Surrogate-model predictions

1. Im-3m Li(100) on Fm-3m Mg2Sn(111): surrogate r²SCAN+rVV10 (remark: this method failed a lab check: work of separation) interfacial work of separation 1.1 J m-2
2. Im-3m Cs(110) on C2/c GdNbO4(010): surrogate r²SCAN+rVV10 (remark: this method failed a lab check: work of separation) interfacial work of separation 0.8 J m-2
3. Cmcm SrSn(010) on Pbcn Mo2C(111): surrogate r²SCAN+rVV10 interfacial work of separation 1.9 J m-2
4. bcc Cs(100)/hexagonal ZrB2(10-11) stack: surrogate r²SCAN+rVV10 interfacial work of separation 0.8 J m-2